# A fitted model's guesses for materials that may not exist

ML-r²SCAN gives ordered Ga0.75In0.25P (space group Cmme, #67) a mean linear thermal expansion at 300 K of 5.5 ppm/K.